These calculated values have been blurred a little, so none is exact.

Approximate DFT (r2SCAN) dopant energy in bulk AlN relative to bulk GaN for tin substituted for aluminum or gallium at the interface between AlN and the GaN(0001) substrate (2.85×10¹⁴/cm²): about 0.5 eV.
This section concerns vanadium migration by the interstitial mechanism in BAs (F-43m, zinc-blende, charge +1, unpaired electrons: 2), whose three-dimensional migration energy in approximate DFT (r2SCAN) is 1.8 eV.
The value we adopt for the approximate r2SCAN+rVV10 unrelaxed work of adhesion of the TiN(110)–1L-PtSe2 interface (remark: the sheet didn't stay whole) is 1.9 J m⁻².
Within approximate hybrid DFT (HSE06), the three-dimensional migration energy for diffusion of silicon-site boron via silicon vacancies in diamond-cubic Si (q=-1, unpaired electrons: 2) comes to 1.97 eV.
For the energy with respect to the main interfacial site when substituting for gallium in the fourth atomic layer of GaAs of Cd in place of Ga or In at the interface of In0.5Ga0.5P on GaAs(001) (1.56×10¹⁴ per cm²), approximate DFT (r2SCAN) yields 0.0 eV.
System: the fluorine–germanium complex (F(O)–Ge(La)) in hexagonal La2O3 (remark: the host may rearrange around F_O–Ge_La(-2)); functional: approximate DFT (r2SCAN); (2−/0) defect level above the top of the valence band: 3.9 eV.
For Cr migration by the vacancy mechanism in Ru (P63/mmc, hcp, on Ru's site, paired with a vacancy of Ru), the E_bind of the vacancy-impurity complex (attractive if > 0) at the approximate DFT (r2SCAN) level of theory is 0.04 eV.
The approximate DFT (r2SCAN) number for the vacancy formation energy of W migration by the vacancy mechanism in Ag (Fm-3m, fcc, on Ag's site, paired with a vacancy of Ag) (remark: The lowest form has the vacancy as far from the guest as the definition allows, so they may repel, and be kept together only by the definition) is about 1.08 eV.
